# Learned estimates of DFT results

crystal & symmetry & system & functional & remark & result \\
\hline
InP & F-43m, No. 216 & substitutional Se impurity at the P site & ML-DD-RSH-CAM & further charges may be stable & charge-state transition level (1+/0) referenced to the VBM 1.5 eV \\
Cr2LiSe6Ti & P-3m1, No. 164 & Cr_Ti + Ti_Cr antisite pair, charge: 0 & ML-r2SCAN+rVV10 & - & energy cost of swapping two nearby atoms 0.0 eV \\
AsNa3Rb2Te2 & P-3, No. 147 & temperature: 300 K & ML-r2SCAN+rVV10 & - & lattice thermal conductivity κ_pure of isotopically pure material 0.7 W/mK \\
Ag2BaGa6O2Se7 & P-1, No. 2 & - & ML-hybrid DFT (HSE06) & - & predicted band gap E_g 2.0 eV \\
Fe7Au & C2/m & (001) surface & ML-DFT (r2SCAN) & - & surface energy per unit area 2.0 J m-2 \\
interface between Al(111) and GaPO4(01−12) (berlinite structure) & - & - & ML-r2SCAN+rVV10 & this method failed a lab check & ideal work of separation (W_sep) 1.0 J m-2 \\
CrSn2F11 & Iba2 & - & ML-r2SCAN+U & - & predicted band gap E_g 2.8 eV \\
H6HfN2S2 & Pca21, No. 29 & - & ML-hybrid DFT (HSE06) & - & predicted band gap E_g 3.8 eV \\
Mg3Sr/amorphous ZrO2 & - & - & ML-DFT (r2SCAN) & a learned potential made the glass; this method failed a lab check & effective work function (EWF) 3.5 eV \\
Ir(100)/single-layer WSSe (S side down) junction & - & - & ML-r2SCAN+rVV10 with HSE06 band edges & this method failed a lab check & Schottky barrier to the conduction band 0.8 eV \\
NbSe8SrTiTl5 & Pc, No. 7 & - & ML-r2SCAN+rVV10 & - & bulk modulus B 24 GPa \\
Mo3Ge on 3C-SiC(110) & - & - & ML-r2SCAN with HSE06 band edges & this method failed a lab check & Schottky barrier to the conduction band 0.5 eV \\
Cmc21 Cs2Se3(010) on R-3m PtCoO2(01-12) & - & - & ML-r2SCAN+rVV10 & this method failed a lab check & separation work 0.7 J m-2 \\
AuAl2 on GaN(0001) & - & - & ML-r2SCAN with HSE06 band edges & this method failed a lab check & Schottky barrier to the conduction band 0.5 eV \\
In0.625Al0.0625Ga0.3125As/In0.375Al0.625As0.875Sb0.125 heterojunction, coherently strained to (001)-oriented GaSb & - & - & ML-HSE06 with spin–orbit coupling & this method failed a lab check & hole barrier from In0.625Al0.0625Ga0.3125As into In0.375Al0.625As0.875Sb0.125 0.1 eV \\
amorphous Si60Al32Sc8 oxynitride with 24% N & - & - & ML-hybrid DFT (HSE06) & a learned potential made the glass & predicted band gap including tail states 4.4 eV \\
Al(110)/single-layer MoSSe (S side down) junction & - & - & ML-r2SCAN+rVV10 with HSE06 band edges & this method failed a lab check & Schottky barrier to the conduction band 0.3 eV \\
NbSn2 on Si(111), with Pd segregated at the interface & - & - & ML-r2SCAN with HSE06 band edges & this method failed a lab check & Schottky barrier to the conduction band 0.6 eV \\
amorphous BiSiAsSe (atomic ratio Bi:Si:As:Se = 32:6:38:24) & - & - & ML-r2SCAN+rVV10 & a learned potential made the glass & elastic modulus 27 GPa \\
amorphous Hf3N (2.301 g/cc) & - & - & ML-r2SCAN+rVV10 & a learned potential made the glass & elastic modulus 147 GPa \\
monolayer ZrSe2 on Tl(0001) & - & - & ML-r2SCAN+rVV10 & - & unrelaxed separation energy per unit area 0.6 J m-2 \\
AuK5P2 & P63/mmc, No. 194 & substitutional Ba impurity at the Au site, at the defect's most favorable μ limit & ML-r2SCAN+rVV10 with HSE06 band edges & further charges may be stable & E_form (E_F at midgap) 1.7 eV \\
Al3O12Sc2Y3 & Ia-3d, No. 230 & - & ML-DFT (r2SCAN) & - & effective mass of electrons 1.0 m_e \\
amorphous Si–Y–Mg–O (20.6 at.% Si, 9.3 at.% Y, 7.5 at.% Mg and 62.6 at.% O) & - & - & ML-DFT (r2SCAN) & a learned potential made the glass & energy of formation (E_form) -3.2 eV atom⁻¹ \\
Bi10Fe4MnO24Pb & Fdd2, No. 43 & - & ML-r2SCAN+U & - & effective mass of electrons 2.3 m_e \\
B4Co2W & Imm2, No. 44 & - & ML-DFT-PBEsol & - & shear modulus μ 196 GPa \\
Zr4SiC3 & P63/mmc & - & ML-DFT-PBEsol & - & room-temperature resistivity 25 μΩ-cm \\
Ca7La7Eu2GaSi15 & P-1 & - & ML-DFT (r2SCAN) & - & shear modulus μ 41 GPa \\
Mg4Zn2AlGe & P-6m2 & - & ML-DFT (r2SCAN) & - & plasma frequency 5.5 eV \\
Nb7Zn7AgW4N20 & I-4m2 & - & ML-DFT-PBEsol & - & predicted band gap E_g 0.0 eV \\
O13Pb4Sb2Sn2 & C2221, No. 20 & (100) facet & ML-DFT (r2SCAN) & - & ionization potential (IP) 5.8 eV \\
Ge3Hg8RhSe12 & P1, No. 1 & - & ML-hybrid DFT (HSE06) & - & predicted band gap E_g 0.5 eV \\